Calculated results with some random noise added

According to approximate HSE06, a complex of Ba substituting for Hf and C at an O site in monoclinic HfO2 in P21/c (remark: the host may rearrange around Ba_Hf–C_O(+4); Ba_Hf–C_O(+4) may not be converged) has a +4/+2 level, VBM-referenced of 2.56 eV.